Properties predicted by machine learning for possibly hypothetical materials (not simulated directly):

With ML-r2SCAN meta-GGA, we obtain for rhombohedral NaPO3 (R-3) (temperature: 300) a κ_L (avg., isotopically pure, 300 K, r2SCAN-BTE) of 6.7 W/mK.

Calculations on tetragonal In2GaAlTe4 (I-4) with ML-r2SCAN+rVV10 yield a κ_L (avg., isotopically pure, 300 K, r2SCAN-BTE) of 1.69 W/mK.